Compound; Space group; Theory; Estimated E_g (with SOC) [eV]
orthorhombic SiSe; Cmcm; ML-HSE06 hybrid DFT; 0.49
rhombohedral PtTiTe6; R-3; ML-r2SCAN+rVV10; 0.00
rhombohedral Sr3TaNb3N8; R-3m; ML-r2SCAN meta-GGA; 0.00
GdVTeO6; C2/c; ML-r2SCAN+U; 2.04
Ta3Mn4Al4SbO24; C2/c; ML-HSE06 hybrid DFT; 3.03
orthorhombic CsK3Ag4Sb4; Pbam; ML-r2SCAN meta-GGA; 0.36
triclinic H3BO3; P-1; ML-r2SCAN+rVV10; 6.86
tetragonal LaCl2; I4/mmm; ML-r2SCAN+rVV10; 0.05
monoclinic HfZr2Ni4As4; Pm; ML-HSE06 hybrid DFT; 0.00
tetragonal Cu2HgSiSb4; I-42m; ML-GW (G0W0 from r2SCAN); 0.23
hexagonal Ti8Ge7Te7Se; P-6m2; ML-r2SCAN+rVV10; 0.00
rhombohedral CaYbAsF; R3m; ML-r2SCAN+rVV10; 0.00
triclinic K2Mg6Zn3S6I8; P-1; ML-HSE06 hybrid DFT; 3.81
tetragonal CsMg4P3; P-4m2; ML-HSE06 hybrid DFT; 2.12
tetragonal LaTiAsO2; P4/mbm; ML-r2SCAN meta-GGA; 0.00
tetragonal Ga3Ge5F19; I4cm; ML-r2SCAN meta-GGA; 4.86
orthorhombic Ni5Pt; Cmmm; ML-r2SCAN meta-GGA; 0.00
cubic MgHfPdAg; F-43m; ML-r2SCAN meta-GGA; 0.00
Cs2PCl7; Fm-3m; ML-r2SCAN+rVV10; 1.06
triclinic GaAs3O6; P-1; ML-r2SCAN meta-GGA; 3.79
Sc32O47S; P3; ML-B3LYP; 5.01
tetragonal Rb2KSiTeClF4; I4mm; ML-HSE06 hybrid DFT; 3.87
triclinic SrZnSe2O8; P1; ML-GW (G0W0 from r2SCAN); 6.49
hexagonal RbV3O6(TeO3)2; P63; ML-r2SCAN+rVV10; 2.76
monoclinic Li4HfGeO6; C2; ML-r2SCAN meta-GGA; 4.72
rhombohedral Ca2IrMg3; R-3m; ML-r2SCAN meta-GGA; 0.00
orthorhombic TlAgTc2Br4; I222; ML-HSE06 hybrid DFT; 2.23
monoclinic PdMg2W4SbO16; P2/c; ML-HSEsol; 1.44
Cs2Na4Ca3Al4As8; Cmc21; ML-HSE06 hybrid DFT; 1.60
tetragonal BiH2BrO2; I422; ML-r2SCANh; 3.49
monoclinic Sr6Se3I2Cl4; Cc; ML-HSE06 hybrid DFT; 3.98
orthorhombic Mo2Ir5Pd; Amm2; ML-r2SCAN meta-GGA; 0.00